Compound  Symmetry  Case  Theory  Result
MgTi2In4NiF16  Cm  -  ML-r2SCAN+SOC  conduction-band spin splitting 0.2 meV
AgNiF3  Pnma  -  ML-r2SCAN  energy of cohesion 3.83 eV per atom
LaMgZn  Pnma  -  ML-r2SCAN  Im(ε) at 633 nm 21.9
Y2V2Si3O12  I-42d  300 K  ML-r2SCAN+U  volumetric heat capacity at constant volume 2.49 MJ/(m³ K)
CsC4N3  Cm  -  ML-r2SCAN  Debye characteristic temperature 153 K
Al4TiO4Se4  C2/m  -  ML-r2SCAN shifted to the HSE06 gap  n at 589 nm 2.47
ZnInGaSe4 (110) surface  I-4  -  ML-r2SCAN  mean in-plane tensile surface stress 0.18 N/m
Rh6CuFe2  Amm2  -  ML-r2SCAN  calculated density 11.0 g/cc